Formula	Symmetry	Case	Theory	Remark	Result
Pt(001) in contact with BaF2(110)	-	-	ML-r2SCAN+rVV10 with HSE06 band edges	-	n-type Schottky barrier height 4.8 eV
MgSnSb2	I-42d	Sb on Mg's site, in the growth that favours it most	ML-r2SCAN+rVV10 with HSE06 band edges	further charges may be stable	formation energy ΔE_f with the Fermi level at the center of the bandgap 1.5 eV
SnSe monolayer supported on TiN(100)	-	-	ML-r2SCAN+rVV10	-	ideal work of separation (unrelaxed) 0.8 J/m²
intermetallic BaAu6Al (0 0 1)	P4/mmm, no. 123	-	ML-r2SCAN meta-GGA	-	γ_surf 0.7 J/m²